Surrogate-model predictions

surrogate HSE06 hybrid DFT predicts that a nearest-neighbor $\mathrm{H_{i}}$–$\mathrm{Si_{i}}$ pair in Si has a binding energy E$_b$ ($\mathrm{H_{i}}^{•}$ + $\mathrm{Si_{i}}^{×}$ -> ($\mathrm{H_{i}}$-$\mathrm{Si_{i}}$)$^{•}$, > 0 is attractive) of 2.53 eV.
surrogate HSE06 hybrid DFT gives a nearest-neighbor $\mathrm{P_{Ge}}$–$\mathrm{Mn_{i}}$ pair in Ge a binding energy E$_b$ (E$_F$ at the CBM, > 0 is attractive) of 0.3 eV.
ML-HSE06 hybrid DFT gives a nearest-neighbor $\mathrm{O_{C}}$–$\mathrm{C_{i}}$ pair in cubic C [Fd$\bar{3}$m] a binding energy E$_b$ ($\mathrm{O_{C}}$′ + $\mathrm{C_{i}}$′ -> ($\mathrm{O_{C}}$-$\mathrm{C_{i}}$)′′, > 0 is attractive) of 4.83 eV.
estimated HSE06 hybrid DFT gives a Na substitutional on Hf neighboring vanadium in an interstitial position in ferroelectric orthorhombic HfO$_2$ a binding energy E$_b$ ($\mathrm{Na_{Hf}}$′′′ + $\mathrm{vanadium_{i}}^{••}$ -> ($\mathrm{Na_{Hf}}$-$\mathrm{vanadium_{i}}$)′, > 0 is attractive) of 1.99 eV.
ML-estimated HSE06 hybrid DFT gives a nearest-neighbor $\mathrm{Be_{i}}$–$\mathrm{Li_{i}}$ pair in GaN a binding energy E$_b$ (E$_F$ at midgap, > 0 is attractive) of -0.76 eV.
estimated HSE06 hybrid DFT gives Zn on Ga's site next to Zr on Ga's site in zinc-blende GaAs [F-43m] a binding energy E$_b$ (E$_F$ at the CBM, > 0 is attractive) of 0.32 eV.
estimated HSE06 hybrid DFT gives a nearest-neighbor $\mathrm{Ga_{Zr}}$–$\mathrm{I_{O}}$ pair in m-ZrO$_2$ a binding energy E$_b$ (neutral pair from neutral constituents, > 0 is attractive) of 5.66 eV.
ML-estimated HSE06 hybrid DFT predicts that a nearest-neighbor $\mathrm{C_{O}}$–$\mathrm{Sc_{Al}}$ pair in corundum (Al$_2$O$_3$) has a binding energy E$_b$ ($\mathrm{C_{O}}$′ + $\mathrm{Sc_{Al}}^{×}$ -> ($\mathrm{C_{O}}$-$\mathrm{Sc_{Al}}$)′, > 0 is attractive) of 0.21 eV.